Neural-network predictions for known or invented materials (not first-principles results)

With ML-r2SCAN, we obtain for CoZn₂Mg (P1) a V/N of 15 Å3/atom.
Calculations on CdCaF₄ (P1̄) with ML-HSEsol yield a V/N of 13 Å3/atom.